Estimates, from a fitted model

# ML-estimated E_g [eV]; ML-estimated highest zone-centre phonon frequency [cm⁻¹]; ML-estimated point of fusion [kelvins]; ML-estimated thermal conductivity [W/(m K)]; ML-estimated bulk modulus [GPa]
Cu₀.₁₁Tl₀.₄₄Ag₀.₄InTe₂: 0.70 181 888 0.50 29.2
trigonal Yb₀.₉₅Sc₀.₀₅Mg₂Bi₂ (#164): 0.22 237 1172 2.5 37.9
MgGeWO₆: 3.75 911 1597 5.5 171
KMg4(DyO3)3 (P2/c): 5.77 660 2155 2.8 131
Cd₃S₃O₁₀: 5.10 1100 1079 2.3 56
Ba₃HoScSe₆: 1.84 257 1784 0.71 46.3
FeSe₀.₀₀₉₂Te₀.₉₁₀₈: 0.54 238 1208 3.0 33.9
Ba₀.₄₅Cd₀.₅₅Te: 1.77 155 1284 0.64 32.5
HoLiO₂: 6.10 612 2161 4.9 108
La₁.₉₅Ce₀.₀₅Ti₂O₇: 3.64 796 1965 1.6 143
Hg₀.₉Mg₀.₁Te: 0.23 220 894 0.8 42.4
Al₅Si(PbS₃)₄: 2.57 625 1202 0.8 32.4
BaS₀.₂₅O₀.₇₅: 3.49 315 1994 1.8 61
BaGd₂NiS₅: 1.36 378 1772 1.1 66
Nb2CdP6O21 (Pnma): 3.84 1303 1166 2.6 45.1
TmHgSe₂: 1.58 193 1359 1.0 47.0